Compound; Space group; Functional; Spin-orbit-corrected formation energy per atom [eV atom⁻¹]
TiTaMnCo; P4mm, #99; ML-r2SCAN meta-GGA; -0.2